Surrogate-model predictions for known or invented materials.

With ML-HSE06, we obtain for amorphous Sb53Al35Ta12 oxynitride with 14% N (remark: a learned potential made the glass) a predicted gap with tail states of 3.4 eV.